Properties predicted by machine learning for known or invented materials (not calculations):

ML-r2SCAN meta-GGA run on Sc5Zn6Cu in Immm finished: volume-normalized absorption cross section of a small nanosphere in water (700–1350 nm) = 6.9 μm²/μm³
ML-r2SCAN meta-GGA run on Ti3SiNi2Au2 in I4/mmm finished: volume-normalized absorption cross section of a small nanosphere in water (700–1350 nm) = 5.5 μm²/μm³